Formula; Space group; Theory; Elastic modulus c44 [GPa]
CeO15Rb2Ta5; P4/mbm; ML-r2SCAN+U; 81.6
BMgNaO3; C2/c; ML-r²SCAN; 37.1
As4Ba2Ga2Ge; C2/m; ML-r2SCAN+rVV10; 30.1
Mg5Zr3Mn2GaIr; P-62m; ML-r²SCAN; 55.8